Machine-learning estimates, not calculations

Within ML-estimated HSE06, Be occupying one Al site next to Br substituting for O in α-Al2O3 (remark: shallow levels aren't counted) is found to have a transition level for 0/-2 relative to the VBM of 7.89 eV.

Within surrogate HSE06, Be at a C site next to Y on the C site in 3C-SiC is found to have a complex binding energy, Be_C(-1) + Y_C(+1) → Be_C–Y_C(0) of 2.17 eV.

Al on Hf's site next to interstitial N in monoclinic HfO2 (P21/c) was studied in ML-predicted HSE06 (remark: shallow levels aren't counted), where its thermodynamic 0/-2 level above the valence band equals 3.07 eV.

The F_i defect adjacent to Cl at a site normally held by O in β-Ga2O3 (C2/m) was studied in ML-estimated HSE06 (remark: shallow levels aren't counted), where its position of the +1/0 level above the VBM equals 0.78 eV.